Estimated by a model fitted to DFT

Q: What does ML-predicted HSE06 give for the nearest-neighbour configuration of Ge substituting for Ga and Se on the O sublattice in β-Ga2O3?
A: The complex binding energy with E_F at the conduction band's bottom is -0.07 eV.

Task: estimate the ML-predicted r2SCAN result for the Co interstitial, q = 0 in BN (hexagonal).
Answer: migration energy 0.15 eV

Task: estimate the ML-estimated r2SCAN result for Ta_Ga + V_Ga complex with charge -1 in GaAs [F-43m] (zinc-blende).
Answer: diffusion barrier 2.03 eV

Task: estimate the surrogate HSE06 result for La interstitial, q = +3 in WSe2 (bulk 2H).
Answer: kinetic barrier to long-range diffusion 1.6 eV

Q: What does ML-HSE06 give for an O interstitial beside a missing N atom in wurtzite GaN [P63mc]?
A: The Fermi-level-dependent binding energy at mid-gap is 1.78 eV.

Q: What does ML-HSE06 give for the +3 state of Co atom at an interstitial site in GeO2 [P42/mnm] (rutile)?
A: The migration barrier is 2.07 eV.

Task: estimate the ML-predicted r2SCAN result for the 0 state of Fe(i) in SnO (tetragonal).
Answer: kinetic barrier to long-range diffusion 0.63 eV

Q: What does estimated HSE06 give for a missing cerium atom beside silicon on the cerium site in ceria (CeO2) [Fm-3m]?
A: The binding energy at E_F = mid-gap is 0.94 eV.

Q: What does surrogate HSE06 give for a single H interstitial with an extra Ni atom between lattice sites as its nearest neighbour in zinc-blende ZnS (remark: shallow levels aren't counted)?
A: The E_C − ε(+2/+1) is 2.68 eV.

Q: What does ML-HSE06 give for B on Mg's site next to C on Mg's site in rock-salt MgO?
A: The Fermi-level-dependent binding energy at the conduction band's bottom is 3.95 eV.

Q: What does estimated HSE06 give for lanthanum at a gallium site next to a gallium vacancy in zinc-blende GaSb [F-43m] (remark: shallow levels aren't counted)?
A: The E(-2/-3) − E_VBM is 0.46 eV.

Q: What does estimated r2SCAN give for interstitial Ag atoms in charge state 0 in Hf0.5Zr0.5O2 in hafnia's polar orthorhombic form, with Hf and Zr in alternate (001) planes?
A: The activation energy for migration is 1.21 eV.

Task: estimate the surrogate HSE06 result for substitutional In on the Si site directly beside N at an interstitial site in 4H-SiC.
Answer: binding energy (positive if they attract) (In_Si(-1) + N_i(+1) → In_Si–N_i(0)) 0.78 eV

Task: estimate the ML-estimated HSE06 result for Be on Hf's site next to Mg on Hf's site in HfSiO4 [I41/amd].
Answer: binding energy (positive if they attract) (Be_Hf(-1) + Mg_Hf(-2) → Be_Hf–Mg_Hf(-3)) -0.11 eV

Task: estimate the ML-predicted HSE06 result for one La atom in place of a host Sc atom in the first coordination shell of an interstitial Ni atom in cubic Sc2O3 (remark: shallow levels aren't counted).
Answer: +2/+1 level, VBM-referenced 2.25 eV

Task: estimate the ML-HSE06 result for the nearest-neighbour pair of interstitial Co and an interstitial Cr atom in 2H-AlN.
Answer: binding energy of the complex formed via Co_i(+2) + Cr_i(+3) → Co_i–Cr_i(+5) -2.03 eV

Q: What does ML-predicted HSE06 give for a Ba atom occupying a Ga site paired with P on the Zn site in InGaZnO4 [P2/m] (an ordered alloy) (remark: shallow levels aren't counted)?
A: The location of ε(+2/0) above the valence band edge is 2.63 eV.

Task: estimate the surrogate HSE06 result for a Lu atom occupying an Al site next to Ta on the Al site in α-Al2O3.
Answer: defect-pair binding energy for Lu_Al(0) + Ta_Al(+1) → Lu_Al–Ta_Al(+1) 0.27 eV

Q: What does surrogate HSE06 give for Ge on W's site next to N on S's site in bulk 2H-WS2 (remark: shallow levels aren't counted)?
A: The transition level above valence band (-2/-3) is 1.27 eV.

Q: What does estimated HSE06 give for Si on S's site next to interstitial N in molybdenite (MoS2) [P63/mmc]?
A: The binding energy (positive if they attract) (Fermi level at mid-gap) is 1.65 eV.

Q: What does estimated r2SCAN give for vacancy-mediated Te_O (V_O partner) in charge state +2 in ZrO2 [P21/c] (monoclinic)?
A: The activation energy for migration is 2.72 eV.

Q: What does ML-HSE06 give for Si substituting for N beside P on the N site in β-Si3N4?
A: The binding energy (attraction positive) for P_N(-2) + Si_N(-1) → P_N–Si_N(-3) is 0.23 eV.

Task: estimate the ML-HSE06 result for Te migration by the vacancy mechanism in Ge [Fd-3m] (diamond-cubic, on Ge's site, paired with a vacancy of Ge, charge 0).
Answer: migration energy 1.2 eV

Task: estimate the ML-estimated HSE06 result for a vacancy of Te next to interstitial Li in zinc-blende ZnTe (remark: shallow levels aren't counted).
Answer: transition level above valence band (+3/+1) 0.57 eV